Properties predicted by machine learning for known or invented materials (not calculations).

double-layer GaGeSe; ML-r2SCAN+rVV10 (remark: this method failed a lab check); interfacial work of separation: 0.251 J m⁻²
PtSn2 on ZnTe(110); ML-r2SCAN with HSE06 band edges (remark: this method failed a lab check); barrier height Φ_Bn: 1.25 eV
Ba3Ta12Al4Ir4 in P-3m1; ML-DFT-r2SCAN; estimated E_gap: 0.00 eV
interface between Al (001) and B-terminated Mo2B (001); ML-r2SCAN+rVV10 (remark: this method failed a lab check); ideal work of separation (W_sep): 3.25 J m⁻²
Ba21Ca7ScIn5Sn14 in #191; ML-DFT-r2SCAN; estimated E_gap: 0.00 eV
Ca2PdTeO6 in #1; ML-DFT-r2SCAN; bulk modulus: 117 GPa
amorphous (ZrO2)0.765(Y2O3)0.235; ML-DFT-r2SCAN (remark: a learned potential made the glass); static dielectric constant: 22.1
Sr2MgIrO6 in #12; ML-DFT-r2SCAN; effective hole mass: 2.33 m₀
AlSb/AlAs, coherently strained to (001)-oriented Al0.9375Ga0.0625As; ML-HSE06 with spin–orbit coupling (remark: this method failed a lab check); electron barrier from AlSb into AlAs: 0.15 eV
Ra3Mo2O9 in R-3c; ML-G0W0 with spin-orbit coupling; estimated E_gap: 4.77 eV
Li3P (0001) (P63/mmc)/CaF2 (111) (Fm-3m) interface; ML-r2SCAN+rVV10 with HSE06 band edges; hole barrier from Li3P into CaF2: 6.34 eV
amorphous (SnO2)0.691(SiO2)0.278(P2O5)0.031; ML-DFT-r2SCAN (remark: a learned potential made the glass); static dielectric constant: 10.5
PdIn2 in #227, (100) slab; ML-r2SCAN+rVV10; electron work function: 4.23 eV
monolayer GaSe on Sb(01-12); ML-r2SCAN+rVV10 with HSE06 band edges (remark: this method failed a lab check); barrier height Φ_Bn: 0.86 eV
BiCuW2O8 in #2, (10-1) slab, from the bulk band edges; ML-DFT-r2SCAN; ionization potential (IP): 5.14 eV
amorphous As64Se31Te5; ML-r2SCAN+D3 (remark: a learned potential made the glass); ΔE_f: 0.06 eV/atom
Y3Sc2Si10Te10 in #139; ML-DFT-r2SCAN; electron-phonon resistivity at 300 K: 37.9 μΩ cm
ScVCoB6 in #51; ML-r2SCAN, quasi-harmonic to first order; r²SCAN orientation-averaged coefficient of linear thermal expansion at 300 K: 6.3 ppm/K
PbClF (001) (P4/nmm)/InSb (110) (F-43m); ML-r2SCAN+rVV10 (remark: this method failed a lab check); separation work: 0.24 J m⁻²
MnPd4Sn in #10; ML-DFT-r2SCAN; bulk modulus: 151 GPa
amorphous Ge53As16Se31; ML-r2SCAN+rVV10 (remark: a learned potential made the glass); energy of formation: 0.00 eV/atom
NiIr2Cd in Fm-3m; ML-DFT-r2SCAN; bulk modulus: 226 GPa
Ti2AsH in #63, (130) slab; ML-DFT-r2SCAN; DFT-r2SCAN OH adsorption energy: -1.86 eV
Rb3Au3Zn4 in #11; ML-DFT-r2SCAN; estimated E_gap: 0.00 eV